Estimated by a model fitted to DFT

formula & space group & case & method & result \\
\hline
BN & F-43m & Sn on B's site next to interstitial K & ML-HSE06 & binding energy (positive if they attract) (Sn_B(-1) + K_i(+1) → Sn_B–K_i(0)) 1.51 eV \\
polar orthorhombic HfO2 & - & interstitial Ni next to interstitial O & estimated HSE06 & fixed-charge binding energy (q = -4) 0.28 eV \\